Read every value below as a machine-learned estimate of what the stated method would give, not as a calculation or measurement. Some random noise has been added.

Result for an overlayer of Al(001) on TiSi2(111) (C54 structure) with 10.4 P atoms per square nanometre at the buried interface (remark: this method has passed no lab check, and failed one on pairs that react), ML-estimated r2SCAN+rVV10 level, impurity-modified work of separation: about 1.1 J/m2.
Next is V(110) on LiTaO3(10-10) (lithium niobate structure) with 13.5 atoms/nm² of F between them (remark: not checked against measurements), where ML-estimated r2SCAN puts the impurity-modified work of separation at 0.1 J/m2.
In this work, the work of separation (relaxed, with the impurity staying on whichever surface gives the lower energy) for Zn(0001) on V-ended V3Si(111) (A15 structure) with 5.3e14 atoms/cm² of Cl trapped beneath the film (remark: this method has passed no lab check, and failed one on pairs that react) at the ML-estimated r2SCAN+rVV10 level is about 0.39 J/m².
Note on the Ni(001)/baddeleyite-type HfO2(-111) interface with 13.7 Cl atoms per square nanometre (remark: not checked against measurements): work of separation after relaxation with ML-estimated r2SCAN is about 0.3 J/m².
The pairing energy (isolated neutral defects minus neutral pair, positive if bound) that ML-estimated HSE06 assigns to the Ca_Al substitutional defect as a nearest neighbour of the Si-on-O substitution in α-Al2O3 is about 1.6 eV.
The ML-estimated HSE06 prediction for the binding energy (neutral pair relative to its separate neutral parts, positive if bound) of the Ru_i defect in the first coordination shell of In substituting for Al in AlAs is 0.13 eV.
Applied to B on a host lattice site paired with Ru at a site normally held by Ge at nearest-neighbour distance in germanium, ML-estimated HSE06 gives the binding energy (energy released when two neutral defects form a neutral pair) as about 0.3 eV.
Here the segregation energy (minimum dopant energy over interface sites minus its energy within the semiconductor) for Sn occupying one Si site at the junction of Ca5Ge3 and Si(001) (remark: an idealized interface) is given by ML-estimated r2SCAN as -1.0 eV.
ML-estimated HSE06 vacancy-dopant cluster binding energy (amount by which the neutral cluster lies below all its isolated neutral parts) for a dopant-vacancy complex of composition S2Ga2V in Si: 7.7 eV.
